Y3AlGaFe (space group #28) by ML-r2SCAN → ratio of bulk to shear moduli (K/G) 1.90
Sr2CuHfS5 (space group #36) by ML-r2SCAN → cohesive energy per atom with spin-orbit coupling (SOC) 4.85 eV atom⁻¹
ThNi4P3 (space group #123) by ML-r2SCAN → ε_2 at 5 eV excluding the intraband (Drude) term 8.9
Rb2GeN2 (space group #72) by ML-r2SCAN+rVV10 and r2SCAN → hole polaron effective mass 3.8 m_0
Rb3La3CeS8 (space group #166) by ML-r2SCAN + spin-orbit coupling → valence-band spin splitting 0.00 meV
C8H8ScF2LiAs2O4 (space group #11) by ML-r2SCAN+rVV10 → elastic constant C44 7.0 GPa
ordered Hf0.875Zr0.125O2 (space group #1), niobium substitutional on hafnium by ML-HSE06 (remark: further charges may be stable) → donor ionization energy (+1/0) 2.28 eV
YGeTe3 (space group #148) by ML-PBEsol, of the electrons alone, at long wavelengths → real part of the refractive index 3.23
Ti4Ag8Zn3Al (space group #221) by ML-r2SCAN → magnetization M 0.002 μB per atom
Zn3Re6Ni9Ge14N3 (space group #164) by ML-r2SCAN → Debye temperature from the first moment of the phonon density of states 397 K
N21H19P (space group #1) by ML-r2SCAN+rVV10 → ratio of bulk to shear moduli (K/G) 2.43
IrCoAu2 (space group #99) by ML-r2SCAN → resistivity–mean free path product along the worst axis 19.5 ×10⁻¹⁶ Ω m²
Li4CuAu2 (space group #166) by ML-r2SCAN → mean atomic volume 15.1 Å³/atom
BiSb3Se6 (space group #160) by ML-r2SCAN and r2SCAN+rVV10 → ionic dielectric constant ε_ion 90
NaRb4FrSb2 (space group #187) by ML-r2SCAN + spin-orbit coupling → valence-band spin splitting 1.25 meV
glassy Zr-B-Si-Hf-O (cation ratio Zr:B:Si:Hf = 58:19:16:7) by ML-r2SCAN with HSE06's shift (remark: a learned potential made the glass; this method failed a lab check) → refractive index n at λ = 633 nm 1.976